- Sm2MgRuO6 in P21/c, #14: ML-HSE06 hybrid DFT static dielectric constant 17.0
- K3LaBi2O6 in P-3m1, #164: ML-r2SCANh static dielectric constant 9.6
- ScAs in F-43m, #216: ML-r2SCAN meta-GGA static dielectric constant 11.0
- MgGeN2 in P-6, #174: ML-r2SCAN meta-GGA static dielectric constant 8.7
- SrVTaO6 in P312, #149: ML-r2SCAN+U and HSE06 static dielectric constant 34.4
- ordered Ba1.5Ca0.5Na3US6 in P-1, #2: ML-r2SCAN and PBEsol+U static dielectric constant 13.6
- USiS4 in I41/amd, #141: ML-r2SCAN+U and HSE06 static dielectric constant 12.3
- CaGa2O4 in Pnma, #62: ML-HSE06 hybrid DFT static dielectric constant 14.7
- LaBO3 in Pmma, #51: ML-r2SCAN meta-GGA static dielectric constant 16.1
- Ba7Ge(BO3)6 in R-3: ML-r2SCAN and HSE06 static dielectric constant 11.6
- BaNi2O2 in I41/amd: ML-r2SCAN meta-GGA static dielectric constant 15.5
- Ac2MoO6 in C2/c, #15: ML-r2SCAN meta-GGA static dielectric constant 17.1